Surrogate-model predictions

1. Cu2S(101) [P43212]/BeSe(100) [F-43m] interface: ML-r2SCAN+rVV10 interface separation energy 0.6 J/m^2
2. Fm-3m Au(100) on I41md TaAs(101): ML-r2SCAN+rVV10 interface separation energy 2.5 J/m^2
3. BeS(110) [F-43m]/AlN(11-20) [P63mc] interface: ML-r2SCAN+rVV10 interface separation energy 0.8 J/m^2
4. Hf3Al3C5(0001) [P63/mmc]/Ta2Ni(211) [I4/mcm] interface: ML-r2SCAN+rVV10 interface separation energy 3.6 J/m^2